Output of a DFT surrogate (not calculations).

Within ML-DFT-r2SCAN, Zr17P4O12 (P4/nmm) (remark: without LO-TO splitting) is found to have an ω_max(Γ) of 573 cm^-1.
ZnIn2Se4(100) on a CuInS2(110) substrate was studied in ML-r²SCAN+rVV10 (remark: this method failed a lab check), where its W_sep equals 0.38 J/m^2.
Ca5Bi2O2 (P4/mmm) was studied in ML-DFT-r2SCAN, where its total (electronic + ionic) dielectric constant equals 20.4.
An interstitial H atom in gallium arsenate (P3_121, #152) was studied in ML-DD-RSH-CAM (remark: further charges may be stable), where its (0/-) acceptor level above the valence band equals 6.76 eV.